Machine-learning estimates for materials that may not exist (not first-principles results):

## Al₀.₄₃₇₅In₀.₅₆₂₅P/Hg₀.₅Zn₀.₃₇₅Mg₀.₁₂₅S heterojunction, coherently strained to (001)-oriented Si₀.₆₈₇₅Ge₀.₃₁₂₅
ML-HSE06 + SOC results
remark: this method failed a lab check
electron barrier from the first layer into the second: -0.9 eV

## AlSb/InAs0.25P0.75 on InP(001)
ML-HSE06 + SOC results
remark: this method failed a lab check
electron barrier from the first layer into the second: -0.7 eV

## In0.5Ga0.5As/AlAs0.0625Sb0.9375 on In0.297Ga0.703As(110)
ML-HSE06 + SOC results
remark: this method failed a lab check
electron barrier from the first layer into the second: 0.4 eV

## ZnTe₀.₁₂₅Se₀.₈₇₅/Cd₀.₄₃₇₅Mg₀.₅₆₂₅S₀.₆₈₇₅Se₀.₃₁₂₅ heterojunction, coherently strained to (001)-oriented In₀.₃₁₂₅Ga₀.₆₈₇₅As₀.₅P₀.₅
ML-HSE06 + SOC results
remark: this method failed a lab check
electron barrier from the first layer into the second: -0.2 eV

## ZnTe₀.₁₂₅S₀.₈₇₅/ZnSe₀.₇₅S₀.₂₅ heterojunction, coherently strained to (110)-oriented GaAs
ML-HSE06 + SOC results
remark: this method failed a lab check
electron barrier from the first layer into the second: 0.0 eV

## Ge/Cd₀.₂₅Zn₀.₇₅Se heterojunction, coherently strained to (110)-oriented ZnS₀.₅Te₀.₅
ML-HSE06 + SOC results
remark: this method failed a lab check
electron barrier from the first layer into the second: 0.1 eV

## InAs0.5625P0.3125Sb0.125/In0.3125Ga0.6875Sb on InAs(110)
ML-HSE06 + SOC results
remark: this method failed a lab check
electron barrier from the first layer into the second: 0.7 eV

## Ga₀.₅In₀.₅Sb/InP₀.₆₈₇₅As₀.₃₁₂₅ heterojunction, coherently strained to (001)-oriented In₀.₃₁₂₅Al₀.₆₈₇₅Sb
ML-HSE06 + SOC results
remark: this method failed a lab check
electron barrier from the first layer into the second: -0.4 eV

## In₀.₈₁₂₅Ga₀.₁₈₇₅As₀.₃₁₂₅P₀.₆₈₇₅/Hg₀.₀₆₂₅Zn₀.₉₃₇₅Se₀.₉₃₇₅Te₀.₀₆₂₅ heterojunction, coherently strained to (001)-oriented In₀.₂₅Al₀.₇₅As
ML-HSE06 + SOC results
remark: this method failed a lab check
electron barrier from the first layer into the second: 0.3 eV

## Si0.21875Ge0.78125/Si on InP(001)
ML-HSE06 + SOC results
remark: this method failed a lab check
electron barrier from the first layer into the second: -0.4 eV

## ZnTe₀.₃₁₂₅S₀.₆₈₇₅/ZnSe₀.₆₂₅S₀.₃₇₅ heterojunction, coherently strained to (001)-oriented Ge₀.₉Sn₀.₁
ML-HSE06 + SOC results
remark: this method failed a lab check
electron barrier from the first layer into the second: 0.0 eV

## In₀.₅Ga₀.₅As₀.₈₁₂₅P₀.₁₈₇₅/Sn₀.₁₂₅Si₀.₈₇₅ heterojunction, coherently strained to (110)-oriented Si₀.₂₅Ge₀.₇₅
ML-HSE06 + SOC results
remark: this method failed a lab check
electron barrier from the first layer into the second: -0.1 eV

## In0.125Ga0.875As0.8125P0.1875/In0.3125Al0.6875As on GaAs(001)
ML-HSE06 + SOC results
remark: this method failed a lab check
electron barrier from the first layer into the second: 0.2 eV

## Cd0.1875Mg0.8125S/AlP on InP(001)
ML-HSE06 + SOC results
remark: this method failed a lab check
electron barrier from the first layer into the second: -0.5 eV

## Ga₀.₈₇₅Al₀.₁₂₅As/AlP₀.₇₅As₀.₂₅ heterojunction, coherently strained to (110)-oriented GaAs
ML-HSE06 + SOC results
remark: this method failed a lab check
electron barrier from the first layer into the second: -0.2 eV

## InSb₀.₁₂₅As₀.₈₇₅/In₀.₂₅Al₀.₇₅As₀.₂₅Sb₀.₇₅ heterojunction, coherently strained to (110)-oriented InAs₀.₅₆₂₅Sb₀.₄₃₇₅
ML-HSE06 + SOC results
remark: this method failed a lab check
electron barrier from the first layer into the second: 1.3 eV